Estimates for ideal, clean interfaces

1. V3B2(110) (P4/mbm) with an IrSi(010) (Pnma) overlayer: estimated r²SCAN+rVV10 work per unit area to separate the interface into two free surfaces 4.93 J m-2
2. P6/mmm YCu5(10-10) on Pmmn Cu3Al(021): estimated r²SCAN+rVV10 work per unit area to separate the interface into two free surfaces 2.93 J m-2
3. TiC(100) (Fm-3m) with a MgB2(0001) (P6/mmm) overlayer: estimated r²SCAN+rVV10 work per unit area to separate the interface into two free surfaces 3.77 J m-2
4. Ta3AlC2(0001) (P63/mmc) with a Ti6O(0001) (P-31c) overlayer: estimated r²SCAN+rVV10 work per unit area to separate the interface into two free surfaces 5.22 J m-2